crystal	symmetry	case	theory	remark	result
ScCuF5	C2/c, #15	T = 300 K	ML-DFT (r2SCAN)	-	κL,c 3.27 W m-1 K-1
In0.5625Al0.4375Sb/Al0.5625Ga0.4375Sb grown on In0.75Al0.25Sb(001)	-	-	ML-HSE06 + spin-orbit coupling	-	estimated bandgap of the second layer 0.610 eV
C7H5Cl6OSb	P2_1/m, #11	-	ML-r2SCAN + spin-orbit coupling	-	hole-band spin splitting 0.00 meV
Ir6CrNb	P-6m2, #187	-	ML-DFT (r2SCAN)	-	D_calc 18.8 g/cc
EuLiSb4O12	C2/c, #15	T = 300 K	ML-DFT (r2SCAN)	-	median vg of heat-carrying phonons 3.03 km s⁻¹
SrHgBr4	Pban	at 300 K	ML-r2SCAN+rVV10	-	phonon thermal conductivity 0.42 W m-1 K-1
Ti6Be6GePd2O21	P-42_1m, #113	-	ML-DFT (r2SCAN)	-	bulk modulus divided by modulus of rigidity 2.12
Tl3BiSe3	P21/m	-	ML-r2SCAN + spin-orbit coupling	-	hole-band spin splitting 0.00 meV
NpHg2O4	P-1, #2	-	ML-hybrid DFT (HSE06)	-	reflectance R (hν < Eg) 0.153
vacancy-ordered double perovskite NbCs2Cl6	-	-	ML-r2SCAN+rVV10 shifted to the HSE06 gap	-	limiting efficiency of a 0.5-micrometre-thick solar cell based on the direct absorption spectrum 9.4 %
Ta2CaO6	P-31m, #162	W atom occupying a Ta lattice site (W_Ta), in the growth regime where the defect forms most readily	ML-r2SCAN with HSE06 band edges	further charges may be stable	formation energy at the VBM for charge state +1 -3.11 eV
CuYSeS	R-3m, #166	-	ML-r2SCAN + spin-orbit coupling	-	spin-splitting parameter α of the conduction band 0.0000 eV Å